At the ML-HSE06 level, a substitutional Co impurity at the Ga site in tetragonal AgGaGeS4 (AGGS) (I-4) (remark: further charges may be stable) shows an acceptor ionization energy (0/-) of 0.7 eV.